Properties predicted by machine learning for known or invented materials.

Task: estimate the ML-r2SCAN with HSE06 band edges result for interstitial H in DyPdBi in F-43m (remark: further charges may be stable; 4f levels left out).
Answer: (0/−) CTL below the CBM 0.15 eV

Q: What does ML-HSE give for a Sr-on-Y antisite in orthorhombic YSr₃N₃ in Pmn2₁ (remark: further charges may be stable)?
A: The (0/−) CTL below the CBM is 1.40 eV.

Task: estimate the ML-r2SCAN with HSE06 band edges result for a W dopant on a Sb site in monoclinic LaSbO₄ in P2₁/c (remark: further charges may be stable).
Answer: (0/−) CTL below the CBM 0.63 eV

Q: What does ML-HSE give for a F dopant on an As site in skutterudite IrAs₃ (remark: further charges may be stable)?
A: The (0/−) CTL below the CBM is 0.57 eV.

Task: estimate the ML-r2SCAN+rVV10 with HSE06 band edges result for a Be dopant on an In site in orthorhombic AlGaInSb₃ in Imm2 (remark: further charges may be stable).
Answer: (0/−) CTL below the CBM 0.95 eV

Task: estimate the ML-r2SCAN+rVV10 with HSE06 band edges result for an O dopant on a Bi site in rhombohedral Bi₂Te₂Se in R-3m (remark: further charges may be stable).
Answer: (0/−) CTL below the CBM 0.42 eV

Q: What does ML-DD-RSH-CAM give for Ag on Sr's site in SrAl2Ge2O8 in P21/c (remark: further charges may be stable)?
A: The (0/−) CTL below the CBM is 4.17 eV.

Task: estimate the ML-HSE result for a La self-interstitial in cubic La₃FrF₁₀ in Fm-3m (remark: further charges may be stable).
Answer: (0/−) CTL below the CBM 0.60 eV

Q: What does ML-HSE give for a N dopant on a S site in monoclinic Y₃LaS₆ in P2₁/m (remark: further charges may be stable)?
A: The (0/−) CTL below the CBM is 1.30 eV.

Q: What does ML-r2SCAN+rVV10 with HSE06 band edges give for a C dopant on an O site in orthorhombic Hg₂GeO₄ in Fddd (remark: further charges may be stable)?
A: The (0/−) CTL below the CBM is 0.27 eV.

Task: estimate the ML-HSE result for a N dopant on an O site in orthorhombic Al₄SrO₇ in Pmn2₁ (remark: further charges may be stable).
Answer: (0/−) CTL below the CBM 3.55 eV

Q: What does ML-r2SCAN with HSE06 band edges give for a Ho dopant on an Au site in hexagonal AuSr₃N₃ in P6₃/m (remark: further charges may be stable; 4f levels left out)?
A: The (0/−) CTL below the CBM is 0.20 eV.